- scandium vanadate in I4_1/amd, No. 141, Si_V, in the growth limit that most favours this defect: ML-r2SCAN with HSE06 band edges (remark: further charges may be stable) E_form (EF at midgap) 0.72 eV
- HfRhBi2 in P4/nmm, No. 129: ML-HSE06 predicted bandgap 0.00 eV
- a-Si–Ta–O (17.1 at.% Si, 14 at.% Ta and 69 at.% O): ML-r2SCAN+rVV10 (remark: a learned potential made the glass) ρ 4.64 g cm⁻³
- RbSbTe2 in P-1, Rb and Sb on each other's sites, charge: 0: ML-r2SCAN+rVV10 swap energy ΔE_swap for two nearby atoms 0.73 eV
- interface of NaTaO3 with K0.5Ag0.5Nb0.75Sb0.25O3 on a (001) KTaO3 substrate: an ML model of a dielectric-dependent hybrid + spin-orbit coupling (remark: this method failed a lab check) CBM of K0.5Ag0.5Nb0.75Sb0.25O3 relative to NaTaO3 -0.86 eV
- Sr3Ti2Sc6O16 in P-1, No. 2: ML-r2SCAN electronic dielectric constant 4.15
- Sc3GaO6 in R-3, No. 148, Ni_Sc: ML-HSE06 (remark: further charges may be stable) E(+/0) - E_VBM 1.04 eV
- Mg3BeS4 in I-42m, No. 121, V_S: ML-HSE06 (remark: further charges may be stable) E(0/-) - E_VBM 4.44 eV